Surrogate-model predictions

With ML-predicted r²SCAN+rVV10, we obtain for InGaP$_{2}$(100) (P$\bar{4}$m2) [zincblende (110)] grown on CuInS$_{2}$(101) (I$\bar{4}$2d) a work of separation of 0.8 J/m².

With ML-predicted r²SCAN+rVV10, we obtain for ZrOS(100) (P2$_{1}$3) grown on MoTe$_{2}$(0001) (P6$_{3}$/mmc) a work of separation of 0.5 J/m².

Calculations on Ca(100) (Fm$\bar{3}$m) grown on Ni$_{3}$Se$_{2}$(10$\bar{1}$1) (R32) with ML-predicted r²SCAN+rVV10 yield a work of separation of 1.9 J/m².

Calculations on Fm-3m NiSi2(110) on P4/mbm Ta3B2(100) with ML-predicted r²SCAN+rVV10 yield a work of separation of 3.6 J/m².

Calculations on HfMo$_{2}$(111) (Fd$\bar{3}$m) grown on Al$_{2}$O$_{3}$(01$\bar{1}$2) (R$\bar{3}$c) with ML-predicted r²SCAN+rVV10 (remark: this method failed a lab check: work of separation) yield a work of separation of 2.2 J/m².

Calculations on KHgF$_{3}$(100) (Pm$\bar{3}$m) grown on GaN(110) (F$\bar{4}$3m) with ML-predicted r²SCAN+rVV10 yield a work of separation of 2.7 J/m².

Calculations on Fm-3m Ca(110) on P-3m1 ZrTe2(0001) with ML-predicted r²SCAN+rVV10 yield a work of separation of 1.4 J/m².

Calculations on Cu2ZnGeS4(001) on a Sr3SiO(010) substrate with ML-predicted r²SCAN+rVV10 yield a work of separation of 1.4 J/m².

With ML-predicted r²SCAN+rVV10, we obtain for Pd(001) on MoB(112) (α-MoB structure) (remark: this method has passed no lab check, and failed one on pairs that react) a work of separation of 4.1 J/m².

Calculations on Pt(110) (Fm$\bar{3}$m) grown on BaSiF$_{6}$(10$\bar{1}$0) (R$\bar{3}$m) with ML-predicted r²SCAN+rVV10 (remark: this method failed a lab check: work of separation) yield a work of separation of 0.3 J/m².

With ML-predicted r²SCAN+rVV10, we obtain for Cu(100) (Fm$\bar{3}$m) grown on ScPtSb(100) (F$\bar{4}$3m) (remark: this method failed a lab check: work of separation) a work of separation of 2.1 J/m².

Calculations on Rh(100) (Fm$\bar{3}$m) grown on NaInSe$_{2}$(10$\bar{1}$4) (R$\bar{3}$m) with ML-predicted r²SCAN+rVV10 (remark: this method failed a lab check: work of separation) yield a work of separation of 2 J/m².

Calculations on NdMg$_{2}$(111) (Fd$\bar{3}$m) grown on YGa$_{2}$(10$\bar{1}$1) (P6/mmm) with ML-predicted r²SCAN+rVV10 yield a work of separation of 2 J/m².

Calculations on InSe(0001) (P6$_{3}$/mmc) grown on NdAlO$_{3}$(10$\bar{1}$1) (R$\bar{3}$c) with ML-predicted r²SCAN+rVV10 yield a work of separation of 0.3 J/m².

With ML-predicted r²SCAN+rVV10, we obtain for PdSi(011) (Pnma) grown on ThRh$_{3}$(100) (Pm$\bar{3}$m) a work of separation of 4.7 J/m².

With ML-predicted r²SCAN+rVV10, we obtain for Bi$_{2}$Te$_{2}$S(0001) (R$\bar{3}$m) grown on GeTe(11$\bar{2}$0) (R3m) a work of separation of 0.3 J/m².

With ML-predicted r²SCAN+rVV10, we obtain for CdSnP$_{2}$(100) (I$\bar{4}$2d) grown on MgO(100) (Fm$\bar{3}$m) a work of separation of 0.3 J/m².

With ML-predicted r²SCAN+rVV10, we obtain for RbI(100) (Fm$\bar{3}$m) grown on HfO$_{2}$(10$\bar{1}$) (P2$_{1}$/c) a work of separation of 0.5 J/m².

Calculations on Tm(0001) (P6$_{3}$/mmc) grown on ZrNi$_{3}$(0001) (P6$_{3}$/mmc) with ML-predicted r²SCAN+rVV10 yield a work of separation of 3.7 J/m².

Calculations on P-6m2 WC(10-10) on Pm-3m ScPt(111) with ML-predicted r²SCAN+rVV10 yield a work of separation of 3.5 J/m².

With ML-predicted r²SCAN+rVV10, we obtain for I41/a HfGeO4(112) on Cmcm CaSO4(100) a work of separation of 1.3 J/m².

Calculations on As(0001) (R$\bar{3}$m) grown on NdTe(100) (Fm$\bar{3}$m) with ML-predicted r²SCAN+rVV10 yield a work of separation of 0.8 J/m².

Calculations on Nb$_{5}$Si$_{3}$(110) (I4/mcm) grown on BaTe$_{2}$(112) (I4/mcm) with ML-predicted r²SCAN+rVV10 (remark: this method failed a lab check: work of separation) yield a work of separation of 2.4 J/m².

Calculations on YPt$_{2}$(110) (Fd$\bar{3}$m) grown on GaAs(110) (F$\bar{4}$3m) with ML-predicted r²SCAN+rVV10 (remark: this method failed a lab check: work of separation) yield a work of separation of 1.7 J/m².

Calculations on Cmcm VB(010) on Pm-3m YAg(100) with ML-predicted r²SCAN+rVV10 yield a work of separation of 3.2 J/m².

Calculations on As$_{2}$Te$_{3}$(001) (C2/m) grown on BaCu$_{2}$Se$_{2}$(101) (Pnma) with ML-predicted r²SCAN+rVV10 yield a work of separation of 0.6 J/m².

With ML-predicted r²SCAN+rVV10, we obtain for CoSi$_{2}$(111) (Fm$\bar{3}$m) grown on Bi$_{2}$Ru$_{2}$O$_{7}$(111) (Fd$\bar{3}$m) a work of separation of 3.1 J/m².

With ML-predicted r²SCAN+rVV10, we obtain for FeRh(110) (Pm$\bar{3}$m) grown on LaLuO$_{3}$(100) (Pnma) (remark: this method failed a lab check: work of separation) a work of separation of 1.9 J/m².

Calculations on La(001) deposited on ScB$_{2}$(10$\bar{1}$1) with ML-predicted r²SCAN+rVV10 (remark: this method has passed no lab check, and failed one on pairs that react) yield a work of separation of 2.2 J/m².

Calculations on P63/mmc Os(0001) on Immm Li2PdO2(001) with ML-predicted r²SCAN+rVV10 (remark: this method failed a lab check: work of separation) yield a work of separation of 1 J/m².

With ML-predicted r²SCAN+rVV10, we obtain for YSi$_{2}$(11$\bar{2}$0) (P6/mmm) grown on LiRhO$_{2}$(10$\bar{1}$4) (R$\bar{3}$m) (remark: this method failed a lab check: work of separation) a work of separation of 2.2 J/m².

With ML-predicted r²SCAN+rVV10, we obtain for Ti$_{2}$O(0001) (P$\bar{3}$m1) grown on Nb$_{2}$C(201) (Pnma) a work of separation of 4.6 J/m².